Rough figures, taken from calculations and perturbed at random

We ran approximate HSE06 on substitutional Zr on the Hf site and S substituting for O on neighbouring sites in monoclinic HfO2 (remark: S_O–Zr_Hf(+6) has rearranged away from the named sites; S_O–Zr_Hf(+6) may not be converged) and found that its transition level for +6/+4 relative to the VBM is 1.21 eV.